Surrogate-model predictions

1. orthorhombic RuB$_2$(110)/cubic ZnSe(110) interface: ML-estimated r2SCAN+rVV10 (remark: this method failed a lab check: work of separation) work of separation 1.3 J/m2
2. hexagonal Nb$_3$S$_4$(10$\bar{1}$0)/tetragonal GeO$_2$(100) interface: ML-estimated r2SCAN+rVV10 (remark: this method failed a lab check: work of separation) work of separation 1.5 J/m2